crystal & space group & case & method & remark & result \\
\hline
non-crystalline Si-Hf-K-O (cation ratio Si:Hf:K = 76:16:8) & - & - & ML-r2SCAN+rVV10 & a learned potential made the glass & density (d) 3.2 g/cc \\
MgCO3·5H2O & P1 & - & ML-r2SCAN+rVV10 & - & conduction-band effective mass 0.6 mₑ \\
orthorhombic NbSbSn & Fmmm, no. 69 & - & ML-r2SCAN & - & compression modulus 113 GPa \\
cubic Ca$_{7}$Co$_{17}$ & P$\bar{4}$3m, no. 215 & neutral cobalt vacancy defect (VCo), Co-rich growth conditions & ML-r2SCAN & - & formation energy 0.5 eV \\
orthorhombic Nb$_{3}$Sc$_{2}$Si$_{3}$ & Amm2, no. 38 & - & ML-r2SCAN & - & shear modulus G 93 GPa \\
triclinic CuMg$_{2}$O$_{8}$P$_{2}$ & P$\bar{1}$, no. 2 & (011) slab, from the bulk band edges & ML-HSE06 & - & ionization potential 8.1 eV \\
amorphous La32Zr30Ti23Hf15 oxide & - & - & ML-r2SCAN & a learned potential made the glass & static k value 24 \\
monoclinic Cu$_{3}$GaLa$_{2}$ & Cm, no. 8 & (31$\bar{2}$) slab & ML-r2SCAN & - & surface energy 1.0 J/m² \\
As(01$\bar{1}$2)/single-layer Bi$_{2}$Se$_{3}$ contact & - & - & ML-r2SCAN+rVV10 & - & energy per unit area to separate the interface into unrelaxed slabs 0.3 J/m² \\
non-crystalline Si-Sc-O (cation ratio Si:Sc = 90:10) & - & - & ML-r2SCAN+rVV10 & a learned potential made the glass & modulus of elasticity in tension 66 GPa \\
InTiF6 & P-1 & - & ML-r2SCAN+U & - & estimated E$_{gap}$ 1.7 eV \\
La$_{3}$Sn$_{7}$ deposited on 3C-SiC(100) & - & - & ML-r2SCAN & - & interface energy 1.7 J/m² \\
tetragonal Br$_{4}$CdPb & I4$_{1}$/a, no. 88 & - & ML-r2SCAN+rVV10 & - & compression modulus 31 GPa \\
Ca6InO5 & C2/m & - & ML-r2SCAN+rVV10 & - & compression modulus 94 GPa \\
cubic Rh$_{3}$Zr & Pm$\bar{3}$m, no. 221 & paired Rh-on-Zr and Zr-on-Rh antisites, charge: 0 & ML-r2SCAN & - & close anti-site pair energy 2.7 eV \\
Mg2S3 & Fdd2 & - & ML-r2SCAN+rVV10 & - & shear modulus G 21 GPa \\